Estimates from a network trained on simulations for materials that may not exist:

According to ML-r2SCAN+U, BeMo2O4 (Fd-3m) has a highest zone-centre LO frequency of 786 cm⁻¹.
At the ML-r2SCAN level, Na$_6$LaYGa$_2$F$_{18}$ (Pc) shows a highest zone-centre LO frequency of 566 cm⁻¹.
According to ML-r2SCAN, ν-samarium borate has a highest zone-centre LO frequency of 1456 cm⁻¹.
According to ML-r2SCAN, CsKY$_2$O$_4$ (Pmmm) has a highest zone-centre LO frequency of 574 cm⁻¹.
According to ML-r2SCAN+U, RbCoO2 (P4/nmm) has a highest zone-centre LO frequency of 762 cm⁻¹.
At the ML-r2SCAN level, MgCdS$_2$ (I$\bar{4}$2d) shows a highest zone-centre LO frequency of 391 cm⁻¹.
At the ML-r2SCAN level, Rb$_2$Sr$_2$(CO$_3$)$_3$ (Cmmm) shows a highest zone-centre LO frequency of 1610 cm⁻¹.
At the ML-r2SCAN level, SrFeTeIrF$_4$ (Cm) shows a highest zone-centre LO frequency of 479 cm⁻¹.
At the ML-r2SCAN level, P2O5 (Cm) shows a highest zone-centre LO frequency of 1417 cm⁻¹.
According to ML-r2SCAN+rVV10, Tb$_2$GeSe$_4$ (Fd$\bar{3}$m) has a highest zone-centre LO frequency of 211 cm⁻¹.
At the ML-r2SCAN+U level, NiCrCaSrO4 (C2/m) shows a highest zone-centre LO frequency of 724 cm⁻¹.
At the ML-r2SCAN+U level, AlTaVO$_6$ (P$\bar{4}$2m) shows a highest zone-centre LO frequency of 884 cm⁻¹.
According to ML-r2SCAN, Sr4AgSb3O12 (P4/m) has a highest zone-centre LO frequency of 742 cm⁻¹.
At the ML-r2SCAN+rVV10 level, NaLiCa$_2$Sb$_2$ (P6$_3$/mmc) shows a highest zone-centre LO frequency of 345 cm⁻¹.
At the ML-r2SCAN+rVV10 level, SrCa2F6 (I4/mmm) shows a highest zone-centre LO frequency of 459 cm⁻¹.
According to ML-r2SCAN, InNbSi2O7 (C2) has a highest zone-centre LO frequency of 1141 cm⁻¹.
According to ML-r2SCAN+U, VPdF$_6$ (P$\bar{1}$) has a highest zone-centre LO frequency of 689 cm⁻¹.
According to ML-r2SCAN+rVV10, KNaMg2BrF11 (P3m1) has a highest zone-centre LO frequency of 624 cm⁻¹.
At the ML-r2SCAN level, Sc$_5$O$_3$N$_3$ (P$\bar{1}$) shows a highest zone-centre LO frequency of 750 cm⁻¹.
At the ML-r2SCAN+U level, Ni2TiO4 (Pnma) shows a highest zone-centre LO frequency of 843 cm⁻¹.
According to ML-r2SCAN, AlCr$_3$In$_2$O$_{12}$F$_3$ (P$\bar{1}$) has a highest zone-centre LO frequency of 1076 cm⁻¹.
According to ML-r2SCAN+rVV10, Pb$_4$Se$_3$S (R3m) has a highest zone-centre LO frequency of 203 cm⁻¹.
At the ML-r2SCAN level, CdGa$_2$Se$_4$ (cadmium gallium selenide) (I$\bar{4}$) shows a highest zone-centre LO frequency of 270 cm⁻¹.
At the ML-r2SCAN level, Sr2Cu2ZnO2S2 (I4/mmm) shows a highest zone-centre LO frequency of 561 cm⁻¹.
At the ML-r2SCAN level, Ba$_2$Cu$_4$Ge$_2$Se$_7$O (Cm) shows a highest zone-centre LO frequency of 583 cm⁻¹.
According to ML-r2SCAN+rVV10, AgGeP$_2$S$_6$ (C2) has a highest zone-centre LO frequency of 589 cm⁻¹.
At the ML-r2SCAN level, CsSmS$_2$ (R$\bar{3}$m) shows a highest zone-centre LO frequency of 284 cm⁻¹.
According to ML-r2SCAN, SbB$_3$O$_6$ (R3) has a highest zone-centre LO frequency of 1502 cm⁻¹.
At the ML-r2SCAN+rVV10 level, Rb4PbI6 (P4/mnc) shows a highest zone-centre LO frequency of 129 cm⁻¹.
According to ML-r2SCAN, Li2ZnGeS4 (Pc) has a highest zone-centre LO frequency of 449 cm⁻¹.
At the ML-r2SCAN+U level, MoUSr2O6 (P21/c) shows a highest zone-centre LO frequency of 708 cm⁻¹.
At the ML-r2SCAN+U level, HgNi$_2$Sn$_2$O$_7$ (I4/mmm) shows a highest zone-centre LO frequency of 688 cm⁻¹.